Machine-learning estimates for possibly hypothetical materials:

When Be vacancy in Cd3BeS4 (space group I-42m) (in the growth that favours it most) is calculated with ML-r2SCAN+rVV10 with HSE06 band edges (remark: further charges may be stable), the formation energy ΔE_f with the Fermi level at the center of the bandgap is 1.84 eV.
We ran an ML model of the study of a defect (r2SCAN, against HSE06's band edges) on interstitial H in Ga4TiO8 (space group C2/m) (remark: further charges may be stable) and found that its E_form (mid-gap Fermi level, growth conditions favoring the defect) is -0.46 eV.
When carbon substituting for sulfur (C_S) in Li8Mg3Zn3S10 (space group Pmm2) is calculated with an ML model of the study of a defect (r2SCAN, against HSE06's band edges) (remark: further charges may be stable), the E_form (mid-gap Fermi level, growth conditions favoring the defect) is 4.14 eV.
When phosphorus substituting for carbon (P_C) in magnesium sesquicarbide (Mg2C3) (space group Pnnm) (defect formation energy minimized over growth conditions) is calculated with ML-r2SCAN with HSE06 band edges (remark: further charges may be stable), the formation energy ΔE_f with the Fermi level at the center of the bandgap is 2.62 eV.
We ran ML-r2SCAN+rVV10 with HSE06 band edges on a zinc-site vacancy (V_Zn) in zinc gallium telluride (ZnGa2Te4) (space group I-4) (defect formation energy minimized over growth conditions) (remark: further charges may be stable) and found that its formation energy ΔE_f with the Fermi level at the center of the bandgap is 0.39 eV.
When lead substituting for cadmium (Pb_Cd) in cadmium tin phosphide (CdSnP2) (space group I-42d) (defect formation energy minimized over growth conditions) is calculated with ML-r2SCAN+rVV10 with HSE06 band edges (remark: further charges may be stable), the formation energy ΔE_f with the Fermi level at the center of the bandgap is 0.95 eV.
We ran ML-r2SCAN+rVV10 with HSE06 band edges on interstitial Co in ScSbSe3 (space group P21/m) (in the growth that favours it most) (remark: further charges may be stable) and found that its formation energy ΔE_f with the Fermi level at the center of the bandgap is 1.39 eV.
We ran an ML model of the study of a defect (r2SCAN, against HSE06's band edges) on the hydrogen interstitial (H_i) in zinc oxide (ZnO) (space group Fm-3m) (remark: further charges may be stable) and found that its E_form (mid-gap Fermi level, growth conditions favoring the defect) is 0.83 eV.
We ran ML-r2SCAN with HSE06 band edges on manganese substituting for gallium (Mn_Ga) in Lu5GaS9 (space group P-1) (defect formation energy minimized over growth conditions) (remark: further charges may be stable) and found that its formation energy ΔE_f with the Fermi level at the center of the bandgap is 0.56 eV.
We ran ML-r2SCAN with HSE06 band edges on N on O's site in Si2ON2 (space group Cmc21) (in the growth that favours it most) (remark: further charges may be stable) and found that its formation energy ΔE_f with the Fermi level at the center of the bandgap is 1.38 eV.
When a niobium-site vacancy (V_Nb) in NaNiNbS3 (space group Pnma) (defect formation energy minimized over growth conditions) is calculated with ML-r2SCAN with HSE06 band edges (remark: further charges may be stable), the formation energy ΔE_f with the Fermi level at the center of the bandgap is 2.05 eV.
We ran ML-r2SCAN with HSE06 band edges on titanium substituting for niobium (Ti_Nb) in Sr4Nb2O9 (space group P63/m) (defect formation energy minimized over growth conditions) (remark: further charges may be stable) and found that its formation energy ΔE_f with the Fermi level at the center of the bandgap is -0.29 eV.
We ran ML-r2SCAN+rVV10 with HSE06 band edges on barium substituting for potassium (Ba_K) in K4RuF6 (space group R-3c) (defect formation energy minimized over growth conditions) (remark: further charges may be stable) and found that its formation energy ΔE_f with the Fermi level at the center of the bandgap is 1.44 eV.
When F on S's site in ZnGaAsS (space group R3m) (in the growth that favours it most) is calculated with ML-r2SCAN with HSE06 band edges (remark: further charges may be stable), the formation energy ΔE_f with the Fermi level at the center of the bandgap is 1.39 eV.
When fluorine substituting for oxygen (F_O) in LaCo2AlO5 (space group P3) (defect formation energy minimized over growth conditions) is calculated with ML-r2SCAN with HSE06 band edges (remark: further charges may be stable), the formation energy ΔE_f with the Fermi level at the center of the bandgap is 0.75 eV.
When chlorine substituting for sulfur (Cl_S) in PbSiS3 (space group P21/c) (defect formation energy minimized over growth conditions) is calculated with ML-r2SCAN+rVV10 with HSE06 band edges (remark: further charges may be stable), the formation energy ΔE_f with the Fermi level at the center of the bandgap is 0.31 eV.
We ran an ML model of the study of a defect (r2SCAN+rVV10, against HSE06's band edges) on interstitial O in Ag3SbSe2S2 (space group C2) (remark: further charges may be stable) and found that its E_form (mid-gap Fermi level, growth conditions favoring the defect) is 1.42 eV.
When oxygen substituting for sulfur (O_S) in ordered CdTe0.5S0.5 (space group P-4m2) (defect formation energy minimized over growth conditions) is calculated with ML-r2SCAN+rVV10 with HSE06 band edges (remark: further charges may be stable), the formation energy ΔE_f with the Fermi level at the center of the bandgap is 1.01 eV.
When lanthanum substituting for calcium (La_Ca) in dicalcium silicate (Ca2SiO4) (space group P21/c) (defect formation energy minimized over growth conditions) is calculated with ML-r2SCAN with HSE06 band edges (remark: further charges may be stable), the formation energy ΔE_f with the Fermi level at the center of the bandgap is -0.57 eV.
We ran ML-r2SCAN with HSE06 band edges on magnesium substituting for lanthanum (Mg_La) in La6MoO12 (space group R-3) (defect formation energy minimized over growth conditions) (remark: further charges may be stable) and found that its formation energy ΔE_f with the Fermi level at the center of the bandgap is 1.53 eV.
When magnesium substituting for gallium (Mg_Ga) in ordered Ga0.5Al0.5P (space group R3m) (defect formation energy minimized over growth conditions) is calculated with ML-r2SCAN with HSE06 band edges (remark: further charges may be stable), the formation energy ΔE_f with the Fermi level at the center of the bandgap is 0.56 eV.
We ran ML-r2SCAN+rVV10 with HSE06 band edges on a titanium-site vacancy (V_Ti) in titanium trisulfide (TiS3) (space group P21/m) (defect formation energy minimized over growth conditions) (remark: further charges may be stable) and found that its formation energy ΔE_f with the Fermi level at the center of the bandgap is 2.16 eV.
We ran an ML model of the study of a defect (r2SCAN, against HSE06's band edges, with one trapped carrier's self-interaction removed) on antimony substituting for germanium (Sb_Ge) in germanium carbide (GeC) (space group P63mc) (remark: further charges may be stable) and found that its E_form (mid-gap Fermi level, growth conditions favoring the defect) is 2.04 eV.
We ran ML-r2SCAN with HSE06 band edges on a zinc-site vacancy (V_Zn) in BaCe2ZnS5 (space group I4/mcm) (defect formation energy minimized over growth conditions) (remark: further charges may be stable) and found that its formation energy ΔE_f with the Fermi level at the center of the bandgap is 0.36 eV.
We ran ML-r2SCAN+rVV10 with HSE06 band edges on manganese substituting for mercury (Mn_Hg) in Be4HgPo2Te3 (space group Pmn21) (defect formation energy minimized over growth conditions) (remark: further charges may be stable) and found that its formation energy ΔE_f with the Fermi level at the center of the bandgap is 0.00 eV.
When I on O's site in Sr3(PO4)2 (space group R-3m) (in the growth that favours it most) is calculated with ML-r2SCAN with HSE06 band edges (remark: further charges may be stable), the formation energy ΔE_f with the Fermi level at the center of the bandgap is 4.00 eV.
When nitrogen substituting for oxygen (N_O) in SnTa2O6 (space group Pnma) is calculated with an ML model of the study of a defect (r2SCAN, against HSE06's band edges) (remark: further charges may be stable), the E_form (mid-gap Fermi level, growth conditions favoring the defect) is 1.55 eV.
We ran ML-r2SCAN with HSE06 band edges on a silicon-site vacancy (V_Si) in hafnon (hafnium silicate) (defect formation energy minimized over growth conditions) (remark: further charges may be stable) and found that its formation energy ΔE_f with the Fermi level at the center of the bandgap is 3.99 eV.
We ran an ML model of the study of a defect (r2SCAN+rVV10, against HSE06's band edges, with one trapped carrier's self-interaction removed) on a dysprosium substitutional on tellurium in Cd4ZnTe5 (space group R3m, #160) (remark: further charges may be stable) and found that its E_form (mid-gap Fermi level, growth conditions favoring the defect) is 2.67 eV.
We ran ML-r2SCAN with HSE06 band edges on a germanium-site vacancy (V_Ge) in Ni2MnGeO6 (space group P1) (defect formation energy minimized over growth conditions) (remark: further charges may be stable) and found that its formation energy ΔE_f with the Fermi level at the center of the bandgap is 5.20 eV.
We ran ML-r2SCAN+rVV10 with HSE06 band edges on a holmium-site vacancy (V_Ho) in holmium(III) sulfide (Ho2S3) (space group Pnma) (defect formation energy minimized over growth conditions) (remark: further charges may be stable) and found that its formation energy ΔE_f with the Fermi level at the center of the bandgap is 2.08 eV.
We ran ML-r2SCAN with HSE06 band edges on scandium substituting for titanium (Sc_Ti) in NaCuTiS3 (space group Pnma) (defect formation energy minimized over growth conditions) (remark: further charges may be stable) and found that its formation energy ΔE_f with the Fermi level at the center of the bandgap is 0.25 eV.